Estimated by a model fitted to DFT

When rhombohedral PtTe(0001)/zircon-type HfSiO4(101) is calculated with ML-estimated r²SCAN+rVV10 (remark: this method failed a lab check: work of separation), the ideal work of separation (W_sep) is 0.61 J/m2. We ran ML-estimated r²SCAN+rVV10 on AgMg(110) on LaGaO3(010) (remark: this method failed a lab check: a work of adhesion's change between two substrates) and found that its separation work is 2.43 J/m2. When cubic MgTe2(110)/orthorhombic RbO(001) is calculated with ML-estimated r²SCAN+rVV10, the ideal work of separation (W_sep) is 0.4 J/m2. When hexagonal HfB2(10-11)/hexagonal YSi2(10-11) is calculated with ML-estimated r²SCAN+rVV10, the ideal work of separation (W_sep) is 2.27 J/m2. When Cmcm CrB(010) on Pa-3 MgSe2(100) is calculated with ML-estimated r²SCAN+rVV10 (remark: this method failed a lab check: work of separation), the ideal work of separation (W_sep) is 2.39 J/m2. We ran ML-estimated r²SCAN+rVV10 on ε-ZnO2H2(010)/rhombohedral CaCO3(10-14) and found that its ideal work of separation (W_sep) is 1.07 J/m2. We ran ML-estimated r²SCAN+rVV10 on Y(0001) on V-ended SrVO3(001) (cubic perovskite structure) (remark: this method has passed no lab check, and failed one on pairs that react) and found that its separation work is 3.37 J/m2. We ran ML-estimated r²SCAN+rVV10 on TiAl3-type NbGa3(112)/rhombohedral NaNO3(10-14) (remark: this method failed a lab check: work of separation) and found that its ideal work of separation (W_sep) is 0.53 J/m2.